Ba6Bi2SbZn3 (Cm); ML-r2SCAN+rVV10; plasma frequency: 1.3 eV
Fe2Sn3Sb (Fmm2); ML-r2SCAN; plasma frequency: 3.1 eV
Au2RhV3 (P4/mmm); ML-r2SCAN; plasma frequency: 3.6 eV
Cu4GePb3 (I4/mmm); ML-r2SCAN; plasma frequency: 6.5 eV
Ba4Pd2Sn3 (C2/m); ML-r2SCAN; plasma frequency: 2.2 eV
CaGaAl2 (Pnma); ML-r2SCAN; plasma frequency: 3.3 eV
MnSc6Sn2 (P-62m); ML-r2SCAN; plasma frequency: 2.0 eV
AlLi2SnTe4 (P-62m); ML-r2SCAN+rVV10; plasma frequency: 2.2 eV
Pd3PtTi2 (Cmmm); ML-r2SCAN; plasma frequency: 3.1 eV
ZrCa3Ga2C2 (P3m1); ML-r2SCAN; plasma frequency: 3.7 eV
B2BaRu2 (Fddd); ML-r2SCAN; plasma frequency: 2.2 eV
Pd2Pt4Al3 (Cmce); ML-r2SCAN; plasma frequency: 3.9 eV